Estimated by a model fitted to DFT

compound, method, remark, interface separation energy [J m-2]
Fm-3m Cu(111) on Fm-3m PbTe(100), surrogate r2SCAN+rVV10, this method failed a lab check: work of separation, 1.35
orthorhombic LaRh(010) deposited on cubic VRh3(110), surrogate r2SCAN+rVV10, -, 3.18
cubic HoRh(110) deposited on tetragonal PbTiO3(210), surrogate r2SCAN+rVV10, this method failed a lab check: work of separation, 2.43
hexagonal Co(0001) deposited on monoclinic ZrSe3(001), surrogate r2SCAN+rVV10, this method failed a lab check: work of separation, 1.41
orthorhombic ZrGe2(001) deposited on rhombohedral KPrO2(10-14), surrogate r2SCAN+rVV10, this method failed a lab check: work of separation, 0.95
cubic CuAu3(110) deposited on monoclinic Pt3Si(10-1), surrogate r2SCAN+rVV10, -, 2.86
P6/mmm NbB2(0001) on I4/mmm HfH2(112), surrogate r2SCAN+rVV10, -, 3.41
W(110) [Im-3m] deposited on tetragonal CaGeN2(100), surrogate r2SCAN+rVV10, this method failed a lab check: work of separation, 4.16
tetragonal NbGa3(001) deposited on tetragonal Hf5Te4(110), surrogate r2SCAN+rVV10, -, 1.61
cubic LaZn(110) deposited on cubic Ca2Nb2O7(110), surrogate r2SCAN+rVV10, this method failed a lab check: work of separation, 1.43
tetragonal NbP(103) deposited on tetragonal CuPN2(101), surrogate r2SCAN+rVV10, this method failed a lab check: work of separation, 1.99
Im-3m Li(110) on Fm-3m Ir(100), surrogate r2SCAN+rVV10, -, 3.87
cubic SrHg(111) deposited on TiSi2(010) [Fddd], surrogate r2SCAN+rVV10, -, 1.64
trigonal PtSe2(0001) deposited on tetragonal Sn(110), surrogate r2SCAN+rVV10, -, 0.53
orthorhombic SiSe2(110) deposited on orthorhombic KAuO2(010), surrogate r2SCAN+rVV10, -, 0.25
Cmc21 MoP2(010) on Im-3m Fe(110), surrogate r2SCAN+rVV10, -, 3.35